A fitted model's guesses for materials that may not exist (not simulated directly):

Task: estimate the ML-HSE06 hybrid DFT result for oxygen-site chlorine in ZnSiO3 in C2/c, no. 15 (remark: further charges may be stable).
Answer: transition level ε(1+/0) measured down from the CBM 0.5 eV

Task: estimate the ML-r2SCAN with HSE06 band edges result for magnesium-site terbium in Mg3Cs4H10 in Cmce, no. 64 (remark: further charges may be stable; 4f levels left out).
Answer: transition level ε(1+/0) measured down from the CBM 1.2 eV

Q: What does ML-r2SCAN with HSE06 band edges give for nitrogen-site tellurium in Sr2BN2F in Pnma, no. 62 (remark: further charges may be stable)?
A: The transition level ε(1+/0) measured down from the CBM is 1.2 eV.

Task: estimate the ML-r2SCAN with HSE06 band edges result for Sr on Ag's site in Ag2SO3 in P21/c (remark: further charges may be stable).
Answer: transition level ε(1+/0) measured down from the CBM 1.0 eV

Q: What does ML-HSE06 hybrid DFT give for carbon-site phosphorus in Ga5C3N in P6_3mc, no. 186 (remark: further charges may be stable)?
A: The transition level ε(1+/0) measured down from the CBM is 0.0 eV.

Task: estimate the ML-DD-RSH-CAM result for zinc-site aluminum in In2ZnAg2S5 in Cm, no. 8 (remark: further charges may be stable).
Answer: transition level ε(1+/0) measured down from the CBM 0.1 eV

Task: estimate the ML-DD-RSH-CAM result for cadmium-site silicon in ordered CdTe0.5Se0.5 in P-4m2, no. 115 (remark: further charges may be stable).
Answer: transition level ε(1+/0) measured down from the CBM 0.2 eV

Task: estimate the ML-r2SCAN with HSE06 band edges result for zinc-site cerium in Zn2Li3SbO6 in C2/m, no. 12 (remark: further charges may be stable).
Answer: transition level ε(1+/0) measured down from the CBM 0.3 eV